Estimated by a model fitted to DFT

m-hafnium(IV) oxide, F–La defect pair (FO–LaHf) by ML-estimated HSE06 (remark: shallow levels aren't counted) => (+1/0) thermodynamic transition level above the valence band edge 0.51 eV
α-quartz SiO2 (P3221), P on Si's site next to interstitial Si by surrogate HSE06 => pair binding energy ((P_{Si}–Si_{i})^{-1} formed from P_{Si}^{-1} + Si_{i}^{0}, positive = bound) 2.58 eV
HfZrO4 (hafnium zirconate) (Pc), As–Fe defect pair (As_{O}–Fe_{i}), chemically ordered alloy by ML-estimated HSE06 => pair binding energy ((As_{O}–Fe_{i})^{0} formed from As_{O}^{-1} + Fe_{i}^{+1}, positive = bound) 0.74 eV
hexagonal lanthanum sesquioxide, Lu incorporated on the La sublattice neighboring interstitial vanadium by ML-HSE06 (remark: shallow levels aren't counted) => (0/−1) thermodynamic transition level above the valence band edge 4.65 eV
rutile titanium(IV) oxide (P4_2/mnm), Co_{i} diffusion, +2 charge state by ML-predicted HSE06 => migration barrier 0.63 eV
4H-carborundum, N–Re defect pair (NC–ReC) by ML-predicted HSE06 (remark: shallow levels aren't counted) => (+1/0) thermodynamic transition level above the valence band edge 2.46 eV
wurtzite gallium mononitride (P6_3mc), Cu–vacancy pair moving on the Ga sublattice, -5 charge state by estimated r²SCAN => migration barrier 2.06 eV
monoclinic gallium sesquioxide, Mo–P defect pair (MoGa–PGa) by ML-predicted HSE06 (remark: shallow levels aren't counted) => (+3/+2) thermodynamic transition level above the valence band edge 2.49 eV